Calculated results with some random noise added

crystal	symmetry	system	method	remark	result
4H-SiC	#186	C<sub>i</sub>–Ge<sub>Si</sub>	approximate HSE06	-	transition level below conduction band (+1/0) 1.41 eV
α-Al<sub>2</sub>O<sub>3</sub>	-	V<sub>Al</sub>–C<sub>Al</sub>	approximate HSE06	the host may rearrange around v_Al(+1); v_Al can rearrange into a lower defect	binding energy (positive if they attract) (C_Al(+1) + v_Al(+1) → C_Al–v_Al(+2)) 1.22 eV
m-HfO<sub>2</sub>	-	Sr<sub>Hf</sub>–N<sub>O</sub>	approximate HSE06	N_O–Sr_Hf(0) has rearranged away from the named sites; the host may rearrange around N_O–Sr_Hf(0)	transition level above valence band (+2/0) 1.63 eV
AlN	-	V<sub>Al</sub>–Mg<sub>Al</sub>	approximate HSE06	Mg_Al–v_Al can rearrange into a lower defect	transition level below conduction band (0/-1) 4.04 eV